# Properties predicted by machine learning

Q: What does ML-r²SCAN give for N₁₄Sc₈Ti₇ in No. 12?
A: The bulk modulus B is 237 GPa.

Task: estimate the ML-r²SCAN result for Si2OSe3 in P-4n2.
Answer: bulk modulus B 20.2 GPa

Task: estimate the ML-r²SCAN+rVV10 result for AsGa₃S₃ in No. 8.
Answer: bulk modulus B 48.0 GPa

Task: estimate the ML-r²SCAN+rVV10 result for BiInS₂ in No. 123.
Answer: bulk modulus B 67 GPa

Q: What does ML-r²SCAN give for O₆SiThZr in No. 115?
A: The bulk modulus B is 203 GPa.

Q: What does ML-r²SCAN give for Be₃Cu₂Ni in No. 123?
A: The bulk modulus B is 169 GPa.

Q: What does ML-r²SCAN give for In₂OP in No. 15?
A: The bulk modulus B is 68 GPa.

Task: estimate the ML-r²SCAN+rVV10 result for GeSc₂Te in No. 123.
Answer: bulk modulus B 75 GPa

Q: What does ML-r²SCAN give for Co₄N₅Sr₅ in No. 123?
A: The bulk modulus B is 80 GPa.

Q: What does ML-PBEsol give for CuGe₂Ni₃ in No. 191?
A: The bulk modulus B is 171 GPa.

Q: What does ML-r²SCAN give for Fe₃Ir₃PtTi₆Zn₃ in No. 187?
A: The bulk modulus B is 169 GPa.

Task: estimate the ML-r²SCAN result for Mn₆O₁₄ReSr₃Tl₂ in No. 12.
Answer: bulk modulus B 91 GPa

Q: What does ML-r²SCAN+rVV10 give for ordered Li₂Sc₆Se₁.₅S₁.₅ in No. 99?
A: The bulk modulus B is 62 GPa.

Task: estimate the ML-r²SCAN+rVV10 result for C₂H₇GdO₈Fe in No. 2.
Answer: bulk modulus B 42.3 GPa

Q: What does ML-r²SCAN+rVV10 give for C₁₈H₈B₂V₄O₄ in No. 2?
A: The bulk modulus B is 25.7 GPa.

Q: What does ML-r²SCAN give for AuCa₁₂Ga₉Pt₆Ti in No. 1?
A: The bulk modulus B is 58 GPa.

Task: estimate the ML-r²SCAN result for ordered ZnGeAs₁.₅P₀.₅ in No. 5.
Answer: bulk modulus B 74 GPa

Task: estimate the ML-r²SCAN result for BiNi₁₅Si₉Y₈Zn₂ in No. 187.
Answer: bulk modulus B 129 GPa

Q: What does ML-r²SCAN+rVV10 give for H₃₈C₂₄SN₆O₆ in No. 4?
A: The bulk modulus B is 12.8 GPa.

Q: What does ML-r²SCAN give for B₂Ca₂ClN₄Sc in No. 164?
A: The bulk modulus B is 82 GPa.

Task: estimate the ML-r²SCAN+rVV10 result for Cl₄Nb₂S₃Te in No. 2.
Answer: bulk modulus B 25.6 GPa

Q: What does ML-r²SCAN give for Al₄N₃PdTi₈ in No. 164?
A: The bulk modulus B is 156 GPa.

Task: estimate the ML-r²SCAN result for Ba₂C₆K₆O₂₃S₂ in No. 9.
Answer: bulk modulus B 33.8 GPa

Task: estimate the ML-r²SCAN result for Al₆Cu₆Nb in No. 71.
Answer: bulk modulus B 144 GPa